Estimates, from a fitted model

ML-estimated melting point [K]
HoMo₀.₀₀₉₉S₀.₉₈₀₁O₀.₀₀₆, 2528
Ag₂SiTe₃, 859
Fe5Rh, 1644
Ag-Cu-Pb compound AgCuPb₂, 643
Co3Ti2 (P21/m), 1479
terbium lanthanum oxide TbLaO₃, 2519
hafnium gadolinium oxide Hf₀.₉Gd₀.₁O₁.₉, 2535
Eu-Hf compound EuHf₂, 1711
ErBS₃, 1389
Sr3As2O8, 1853
potassium strontium bromide KSrBr₃, 920
RhO (rhodium monoxide), 1596
KAl3Ag2S6, 1215
Ba-Tl compound BaTl₂, 998
Na-Fe compound NaFe₂, 1026
barium gadolinium iridium oxide Ba₂Gd₄IrO₁₀, 2071